These calculated values have been blurred a little, so none is exact

We ran approximate HSE06 on a single H interstitial in the first coordination shell of the P-on-C substitution in 4H-SiC and found that its neutral complex dissociation energy is 3.12 eV.
When the F interstitial paired with Mg occupying one Hf site at nearest-neighbour distance in monoclinic HfO2 is calculated with approximate HSE06 (remark: Mg_Hf–F_i(-1) can rearrange into a lower defect; Mg_Hf–F_i can rearrange into a lower defect), the thermodynamic charge transition level (-1/-3) from the valence band is 2.43 eV.